Surrogate-model predictions

cubic CoAl(110)/trigonal Si₃N₄(101̄0) interface by ML-r2SCAN+rVV10 (remark: this method failed a lab check: work of separation) => work of separation 2.57 J m-2
tetragonal NbPd₃(001)/rhombohedral RbLaO₂(0001) interface by ML-r2SCAN+rVV10 (remark: this method failed a lab check: work of separation) => work of separation 0.6 J m-2
monoclinic TiS₃(001)/tetragonal KAlF₄(001) interface by ML-r2SCAN+rVV10 => work of separation 0.14 J m-2
tetragonal TaRu(111)/tetragonal NbBO₄(110) interface by ML-r2SCAN+rVV10 (remark: this method failed a lab check: work of separation) => work of separation 2.37 J m-2
hexagonal Be(0001)/orthorhombic Bi₂S₃(100) interface by ML-r2SCAN+rVV10 (remark: this method failed a lab check: work of separation) => work of separation 0.63 J m-2
hexagonal Os(101̄0)/hexagonal NiSb(101̄1) interface by ML-r2SCAN+rVV10 => work of separation 3.6 J m-2
cubic PdSb₂(110)/orthorhombic GdAlO₃(100) interface by ML-r2SCAN+rVV10 (remark: this method failed a lab check: work of separation) => work of separation 0.87 J m-2
trigonal Sb₂Te(0001)/orthorhombic HfGe₂(001) interface by ML-r2SCAN+rVV10 => work of separation 0.74 J m-2